| crystal | space group | method | states at Fermi level with spin-orbit coupling [per eV per atom] |
|---|---|---|---|
| Ba5Ca2Zn | Cmc21 | ML-DFT-r2SCAN | 0.8 |
| Ba₄PtAl | C2/c | ML-r²SCAN+rVV10 | 0.7 |